1. orthorhombic Ni₂ZnGeS₄ (#31), nickel vacancy: ML-HSE06 (remark: further charges may be stable) (0/1−) charge transition level below the CBM 1.28 eV
2. orthorhombic Bi₃GaSe₆ (#36): ML-HSE06 estimated E_gap with SO coupling 0.84 eV
3. BeGa2N2 (P3m1), at 300 K: ML-r²SCAN percentage contribution of four-phonon processes to the scattering of heat-carrying phonons 5.08
4. orthorhombic Sc₄GaSi₃ (#25): ML-r²SCAN wavelength of the dip in R(λ) 648 nm
5. Ga5Cu15Pd24Rh4 (Fmmm): ML-r²SCAN smallest principal Drude plasma energy ħω_p 3.48 eV
6. hexagonal TiNiPt (#189): ML-r²SCAN smallest principal Drude plasma energy ħω_p 2.11 eV
7. orthorhombic TiGa₂Zn (#47): ML-r²SCAN (remark: probably metallic, and in good metals electrons carry most of the heat) lower limit of lattice thermal conductivity 1.09 W m-1 K-1
8. triclinic Fr₂Ra₂CaSnF₁₆ (#2): ML-r2SCAN shifted to the HSE06 gap direct absorption onset at α = 10 μm⁻¹ 4.57 eV